Surrogate-model predictions

surrogate hybrid DFT (HSE06) gives Sn on Ga's site next to interstitial Na in beta-Ga2O3 in C2/m a pair binding energy (Fermi level at the host's own trapped hole's level, energy cost of separating the pair) of -0.38 eV.
estimated hybrid DFT (HSE06) predicts that a nearest-neighbor P_{Si}–Feᵢ pair in alpha-quartz SiO₂ has a pair binding energy (neutral pair from neutral constituents, energy cost of separating the pair) of 1.28 eV.